{"compound": "NaTaF6", "space_group": "R-3", "system": "(01-12) surface, from the bulk band edges", "method": "ML-r²SCAN", "ionization potential [eV]": 10.55}
{"compound": "BaPbAs4B4O14", "space_group": "Amm2", "method": "ML-r²SCAN", "formation energy [eV/atom]": -2.05}
{"compound": "Ag₂GeS₂Se", "space_group": "Cmc2₁", "method": "ML-r²SCAN", "shear modulus [GPa]": 13.7}
{"compound": "t-ZrO₂ (001) on Ba₃GeO (010)", "method": "ML-r2SCAN+rVV10", "remark": "this method failed a lab check", "work of separation [J/m²]": 1.10}
{"compound": "LuNi₉Rb₇S₁₄", "space_group": "Cmc2₁", "system": "calculated at 300 K", "method": "ML-r2SCAN+rVV10", "isotopically pure lattice thermal conductivity [W/(m K)]": 0.98}
{"compound": "amorphous Si61Al39 oxynitride with 18% N", "method": "ML-r²SCAN", "remark": "a learned potential made the glass", "formation energy [eV/atom]": -2.59}
{"compound": "CrGa₂LaO₁₂Tm₂", "space_group": "P2₁/m", "method": "ML-r²SCAN", "electron effective mass [m_e]": 8.9}
{"compound": "TaS₂ (0001) on CsBr (110)", "method": "ML-r2SCAN+rVV10", "remark": "this method failed a lab check", "work of separation [J/m²]": 0.27}
{"compound": "GaTa2O6", "space_group": "Cmmm", "method": "ML-r2SCANh", "electronic permittivity": 5.39}
{"compound": "YNiRu2C", "space_group": "P4/mmm", "system": "(210) surface", "method": "ML-r²SCAN", "work function [eV]": 3.86}
{"compound": "C12H14N4O4Cu", "space_group": "C2/c", "method": "ML-r2SCAN+rVV10", "shear modulus [GPa]": 7.4}
{"compound": "BiNbO₈Th₂", "space_group": "I4̄2m", "system": "(112) surface", "method": "ML-r²SCAN", "surface energy [J/m2]": 0.89}
{"compound": "Ge₄Re₄V", "space_group": "I4/mmm", "method": "ML-r²SCAN", "formation energy [eV/atom]": 0.05}
{"compound": "SbO", "space_group": "Pmm2", "method": "ML-r2SCAN+U", "formation energy [eV/atom]": -1.03}
{"compound": "Cr (110) bonded to B-terminated W₂B (001) (CuAl2 type)", "method": "ML-r2SCAN+rVV10", "remark": "this method failed a lab check", "work of separation [J/m²]": 4.89}
{"compound": "LiBe4P3", "space_group": "Cm", "system": "O on P's site", "method": "ML-DD-RSH-CAM", "remark": "further charges may be stable", "transition level above valence band (+1/0) [eV]": 1.51}